Estimated by a model fitted to DFT

Crystal, Space group, Case, Theory, Result
CdTe, -, "Pt interstitial in the 0 charge state, zinc-blende", ML-predicted r2SCAN, rate-limiting migration barrier 0.67 eV
SiC, F-43m, "vacancy-mediated Mn diffusion, 3C, on Si's site, paired with a vacancy of Si, charge +2", surrogate r2SCAN, hopping barrier for long-range diffusion 5.11 eV